Values estimated by a neural network for real and hypothetical materials (not first-principles results).

## Ca2CdP2 (P3m1), Au on P's site
ML-r²SCAN with HSE06 band edges results
remark: further charges may be stable
acceptor ionization energy (1−/0): 1.0 eV

## CaB4S7 (#31), lithium-for-calcium substitution
ML-r²SCAN with HSE06 band edges results
remark: further charges may be stable
acceptor ionization energy (1−/0): 0.5 eV

## BaP8 (#2), nitrogen-for-phosphorus substitution
ML-r²SCAN with HSE06 band edges results
remark: further charges may be stable
acceptor ionization energy (1−/0): 1.4 eV

## neodymium zirconate (#12), oxygen vacancy
ML-r²SCAN with HSE06 band edges results
remark: further charges may be stable; 4f levels left out
acceptor ionization energy (1−/0): 5.2 eV